compound; symmetry; case; theory; remark; result
amorphous Si15Sb9Te36Se40; -; -; ML-r2SCAN+D3; a learned potential made the glass; formation energy -0.14 eV/atom
interface between MoNi₄ and BeTe (110); -; -; ML-r²SCAN; -; interface energy 1.26 J/m²
Zr4Co3Ge; Pm; -; ML-r²SCAN; -; plasma frequency 1.91 eV
HfCeSr₂O₆; No. 65; -; ML-r²SCAN; -; bulk modulus 137 GPa
RuB₄; No. 59; -; ML-r²SCAN; -; shear modulus 218 GPa
SrₓPb₁₋ₓSnO₃ (x = 0.5)/Ba₀.₅Sr₀.₅Hf₀.₂₅Sn₀.₇₅O₃ heterostructure, coherently strained to (001)-oriented KTaO₃; -; -; an ML model of a dielectric-dependent hybrid + SOC; this method failed a lab check; hole barrier from the first layer into the second 1.12 eV
(110) BiF₃ surface; No. 221; -; ML-r²SCAN; -; ionization potential 8.10 eV
amorphous Si43Mg29Al15Ta13 oxynitride with 40% N; -; -; ML-HSE; a learned potential made the glass; estimated gap with tail states 3.86 eV
AsO₂; No. 62; Br_O defect, growth conditions most conducive to defect formation; ML-r2SCAN+rVV10 with HSE06 band edges; further charges may be stable; formation energy with Fermi level in mid gap 2.15 eV
ML SnO/Sb (0001) interface; -; -; ML-r2SCAN+rVV10 with HSE06 band edges; this method failed a lab check; electron barrier 1.86 eV
K5MnTiNbO5F6; P4/nmm; -; ML-PBEsol+U; without LO-TO splitting; top optical phonon 795 cm⁻¹
La4N2Se2O; C2/m; -; ML-r²SCAN; -; bulk modulus 62 GPa
interface between TaMoN and α-Ga₂O₃ (0001); -; -; ML-r²SCAN; -; interface energy -2.09 J/m²
TiSc₂Mg₅I₂N₆; No. 139; -; ML-r2SCAN+rVV10; -; mean electron mass 0.54 electron masses
SnBaB₁₂; No. 105; -; ML-r2SCAN, averaged at 300 K, over all directions; -; mean hole mass 0.39 mₑ
GaMgBiS₄; No. 74; diffusion of interstitial Ga, ion charge: 2, path: the easiest; ML-HSE06 on a learned potential's paths; -; migration barrier 0.67 eV
tetragonal Bi₂O₂Se (112) contacted by hexagonal AlB₂ (0001); -; -; ML-r2SCAN+rVV10 with HSE06 band edges; this method failed a lab check; electron barrier -0.25 eV
CrRbSbO6; P-31c; -; ML-r2SCAN+U; -; bulk modulus 56 GPa
Co₂RhMg₃; No. 123; -; ML-r²SCAN; -; bulk modulus 88 GPa
SnAl₂ZnAs₄; No. 82; Oᵢ defect; an ML model of the study of a defect (r2SCAN+rVV10, against HSE06's band edges); further charges may be stable; defect's formation energy in mid-gap, under the growth that favours it 2.77 eV
W7ReSi4; P4/mmm; -; ML-r²SCAN; -; energy of formation -0.15 eV per atom
Cu₉Sc₆RbCs₂Te₁₅; No. 2; -; ML-r²SCAN; -; energy of formation -0.92 eV per atom
Mg₂₃Sb₃N₃; No. 99; -; ML-GGA-PBEsol; -; shear modulus 29.2 GPa
Ti₃Mg deposited on a-HfO₂; -; -; ML-r²SCAN; "a learned potential made the glass; this method failed a lab check"; effective work function 3.39 eV